Estimated by a model fitted to DFT

formula & theory & remark & work of separation [J/m²] \\
\hline
rhombohedral NiS (10$\bar{1}$1) covered by TiSi$_2$ (010) (Fddd) & estimated r²SCAN+rVV10 & - & 2.49 \\
hexagonal BN (0001) covered by bcc Mo (111) & estimated r²SCAN+rVV10 & this method failed a lab check: work of separation & 0.55 \\
P63/mmc Nb2AlC(0001) on P63/mmc ZrNi3(0001) & estimated r²SCAN+rVV10 & - & 4.88 \\
tetragonal MgF$_2$ (100) covered by hexagonal LiPd (10$\bar{1}$0) & estimated r²SCAN+rVV10 & this method failed a lab check: work of separation & 0.55 \\
fcc Pt (111) covered by L12 NbIr$_3$ (111) & estimated r²SCAN+rVV10 & - & 5.38 \\
cubic BAs (110) covered by fluorite ThO$_2$ (110) & estimated r²SCAN+rVV10 & - & 0.6 \\
rhombohedral NaInSe$_2$ (10$\bar{1}$4) covered by rock-salt MgO (100) & estimated r²SCAN+rVV10 & - & 0.41 \\
hexagonal PtSn (10$\bar{1}$0) covered by orthorhombic V$_3$B$_4$ (001) & estimated r²SCAN+rVV10 & - & 2.94 \\
marcasite-type CuSe$_2$ (010) covered by cubic YH$_2$ (111) & estimated r²SCAN+rVV10 & - & 2.47 \\
trigonal MgCl$_2$ (0001) covered by AuCu3-type TmIn$_3$ (110) & estimated r²SCAN+rVV10 & this method failed a lab check: work of separation & 0.29 \\
trigonal MgAl$_2$C$_2$ (0001) covered by cubic BaSnO$_3$ (100) & estimated r²SCAN+rVV10 & - & 2.27 \\
monoclinic MnPS$_3$ (001) covered by rhombohedral PdCoO$_2$ (0001) & estimated r²SCAN+rVV10 & this method failed a lab check: work of separation & 2.19 \\
cubic C (100) covered by hexagonal NbSe$_2$ (0001) & estimated r²SCAN+rVV10 & this method failed a lab check: work of separation & 1.27 \\
Pnnm PtGe2(110) on Fd-3m Ge(100) & estimated r²SCAN+rVV10 & this method failed a lab check: work of separation & 1.72 \\
orthorhombic YAlO$_3$ (001) covered by orthorhombic IrSi (011) & estimated r²SCAN+rVV10 & this method failed a lab check: work of separation & 1.98 \\
tetragonal PbTiO$_3$ (100) covered by antiperovskite Ti$_3$InN (110) & estimated r²SCAN+rVV10 & this method failed a lab check: work of separation & 3.47 \\
rhombohedral Al$_4$C$_3$ (0001) covered by tetragonal NbPd$_3$ (112) & estimated r²SCAN+rVV10 & this method failed a lab check: work of separation & 1.98 \\
orthorhombic Zr$_3$AlN (001) covered by cubic YZn (111) & estimated r²SCAN+rVV10 & - & 2.64 \\
P6/mmm AlB2(10-11) on P63mc BeO(11-20) & estimated r²SCAN+rVV10 & this method failed a lab check: work of separation & 0.55 \\
Ag(111) on NiSi(111) (MnP structure) & estimated r²SCAN+rVV10 & this method has passed no lab check, and failed one on pairs that react & 2.16 \\
pyrochlore Ca$_2$Ta$_2$O$_7$ (100) covered by hexagonal NbN (10$\bar{1}$0) & estimated r²SCAN+rVV10 & this method failed a lab check: work of separation & 0.79 \\
Cmmm Ta5B6(010) on R-3m RbLuO2(10-14) & estimated r²SCAN+rVV10 & this method failed a lab check: work of separation & 1.35 \\
P42/nmc HfO2(001) on P43212 Y2Ge2O7(001) & estimated r²SCAN+rVV10 & - & 1.85 \\
Pm-3m FeCo(110) on Ibam Ti6Ge5(011) & estimated r²SCAN+rVV10 & - & 3.96 \\